Properties predicted by machine learning for known or invented materials (not calculations).

TiAl(101) on B2O3(01−11) (trigonal boria structure); ML-r²SCAN+rVV10; interlayer distance at the interface: 1.90 Å
CuAu(101) in contact with thortveitite-structured Sc2Si2O7(110); ML-r²SCAN+rVV10; interlayer distance at the interface: 2.20 Å
NiAl(110) in contact with δ-MoN-structured MoN(10−11); ML-r²SCAN+rVV10; interlayer distance at the interface: 1.90 Å
CuPd(110) in contact with CuAl2-structured Ta2Si(101); ML-r²SCAN+rVV10; interlayer distance at the interface: 1.83 Å
La(111) in contact with fluorite-structured NiSi2(110); ML-r²SCAN+rVV10; interlayer distance at the interface: 2.29 Å
CuZn(110) in contact with calcite-structured MgCO3(10−14); ML-r²SCAN+rVV10; interlayer distance at the interface: 2.54 Å
Bi(0001) in contact with rock salt-structured NaCl(001); ML-r²SCAN+rVV10; interlayer distance at the interface: 3.55 Å
Pt(111) on OsB2(110) (ruthenium diboride structure); ML-r²SCAN+rVV10; interlayer distance at the interface: 1.84 Å
Re(0001) in contact with HfO2(100) (polar orthorhombic hafnia type); ML-r²SCAN+rVV10; interlayer distance at the interface: 1.57 Å
La(001) in contact with TiSi2(010) (C54 type); ML-r²SCAN+rVV10; interlayer distance at the interface: 1.82 Å
Zr(0001) on Nb2C(0001) (anti-CdI2 structure); ML-r²SCAN+rVV10; interlayer distance at the interface: 2.58 Å
Au(001) in contact with rock salt-structured VC(110); ML-r²SCAN+rVV10; interlayer distance at the interface: 2.02 Å
Ir(001) on Ta2C(0001) (anti-CdI2 structure); ML-r²SCAN+rVV10; interlayer distance at the interface: 2.16 Å
In(101) in contact with C49-structured HfSi2(111); ML-r²SCAN+rVV10; interlayer distance at the interface: 2.00 Å
Rh(111) in contact with molybdenum disilicide-structured MoSi2(001); ML-r²SCAN+rVV10; interlayer distance at the interface: 1.81 Å
Pb(111) in contact with orthorhombic perovskite-structured CaTiO3(100); ML-r²SCAN+rVV10; interlayer distance at the interface: 2.58 Å
Ca(111) in contact with wurtzite-structured GaN(11−20); ML-r²SCAN+rVV10; interlayer distance at the interface: 1.97 Å
Tl(0001) in contact with rock salt-structured HfN(001); ML-r²SCAN+rVV10; interlayer distance at the interface: 2.94 Å
Au(111) in contact with TiAl-terminated antiperovskite-structured Ti3AlC(001); ML-r²SCAN+rVV10; interlayer distance at the interface: 2.12 Å
Os(0001) in contact with K-terminated cubic perovskite-structured KMgF3(001); ML-r²SCAN+rVV10; interlayer distance at the interface: 3.37 Å
Co(0001) in contact with rutile-structured MgF2(100); ML-r²SCAN+rVV10; interlayer distance at the interface: 2.28 Å
Os(0001) on Ta2O5(100) (B-type pentoxide structure); ML-r²SCAN+rVV10; interlayer distance at the interface: 2.02 Å
Cd(0001) in contact with β-YF3-structured YF3(111); ML-r²SCAN+rVV10; interlayer distance at the interface: 2.37 Å
Ag(001) in contact with wurtzite-structured BeO(10−10); ML-r²SCAN+rVV10; interlayer distance at the interface: 2.58 Å